Machine-learning estimates, not calculations

According to ML-predicted HSE06, one As atom in place of a host C atom in the first coordination shell of the P-on-Si substitution in 4H-SiC (remark: shallow levels aren't counted) has a thermodynamic charge transition level (+2/0) from the valence band of 2.55 eV.

At the ML-estimated HSE06 level, a Ca_Al substitution next to a Sn atom occupying an Al site in alpha-Al2O3 (remark: shallow levels aren't counted) shows a E(0/-2) − E_VBM of 6.21 eV.

At the estimated HSE06 level, the nearest-neighbour pair of substitutional As on the Si site and a single Cu interstitial in α-quartz SiO2 shows a binding energy (positive if they attract) (As_Si(+1) + Cu_i(+2) → As_Si–Cu_i(+3)) of -2.2 eV.

According to estimated HSE06, the B_Ga-I_As pair in zinc-blende GaAs (remark: shallow levels aren't counted) has a transition level above valence band (+2/0) of 1.14 eV.

At the ML-HSE06 level, a complex of substitutional La on the Ga sublattice and Mg substituting for Ga in wurtzite GaN (P63mc) shows a binding energy with the Fermi level at mid-gap of 0.04 eV.

According to ML-HSE06, substitutional Sc on the Si site and Li on the Ge sublattice on neighbouring sites in zinc-blende SiGe (F-43m) (an ordered alloy) has a binding energy for Li_Ge(-1) + Sc_Si(-1) → Li_Ge–Sc_Si(-2) of 0.37 eV.

At the ML-HSE06 level, the S_P-V_P complex in zinc-blende GaP shows a binding energy (positive if they attract) (S_P(+1) + v_P(-2) → S_P–v_P(-1)) of 0.97 eV.

At the surrogate HSE06 level, the nearest-neighbour configuration of N at a site normally held by O and a single O interstitial in monoclinic Ga2O3 (remark: shallow levels aren't counted) shows a ε(0/-1) referenced to the valence band edge of 2.54 eV.

At the estimated r2SCAN level, interstitially diffusing F in fcc Rh shows an energy barrier for diffusion (excluding formation) of 1.03 eV.

At the ML-predicted HSE06 level, N in place of one O atom beside substitutional Ca on the La sublattice in rhombohedral LaAlO3 shows a complex binding energy with E_F at the conduction band's bottom of -0.22 eV.

According to ML-estimated HSE06, substitutional titanium on the silicon sublattice next to interstitial carbon in silicon has a binding energy with the Fermi level at mid-gap of 0.71 eV.

According to ML-predicted HSE06, the La_Mo-Ti_Mo pair in bulk 2H-MoS2 has a binding energy for all-neutral constituents of 0.89 eV.